## VRh4Zn3 (R-3m)
ML-r2SCAN results
volume: 13.3 Å³ per atom

## In₂BeGeSb₄ (I-42m)
ML-HSE06+D3 results
volume: 28.3 Å³ per atom

## ZnScTe (R-3m)
ML-r2SCAN+rVV10 results
volume: 25.7 Å³ per atom

## ordered Sr₀.₅Ca₀.₅LaOF₃ (Pmma)
ML-r2SCAN results
volume: 14.9 Å³ per atom

## Be2Si17Sn2C21 (R-3m)
ML-r2SCAN+rVV10 results
volume: 10.6 Å³ per atom

## As2SiSe (Cmcm)
ML-r2SCAN results
volume: 24.8 Å³ per atom

## In₆TaEu₁₂ (P6/mmm)
ML-r2SCAN results
volume: 33.8 Å³ per atom

## IrNi₃Y₂Sb₄ (P4mm)
ML-r2SCAN results
volume: 19.8 Å³ per atom

## MgSi₂B₆ (R3m)
ML-r2SCAN+rVV10 results
volume: 10.07 Å³ per atom

## PbBiO₅Br (Aem2)
ML-r2SCAN+rVV10 results
volume: 16.1 Å³ per atom

## gallium orthovanadate (GaVO₄) (C2/m)
ML-r2SCAN+rVV10 results
volume: 10.9 Å³ per atom

## MnTi₄Zr (P-6m2)
ML-r2SCAN results
volume: 17.5 Å³ per atom

## Ca₂BaSe₃O₉ (P6₃/mmc)
ML-r2SCAN results
volume: 16.4 Å³ per atom

## PbFeCa₄BaSe₃S₄ (P-1)
ML-r2SCAN+rVV10 results
volume: 25.4 Å³ per atom

## ordered Hf₂In₀.₅Ga₀.₅ (Cmcm)
ML-r2SCAN results
volume: 20.8 Å³ per atom

## caesium arsenate (Cs₃AsO₄) (Pnma)
ML-r2SCAN+rVV10 results
volume: 22.6 Å³ per atom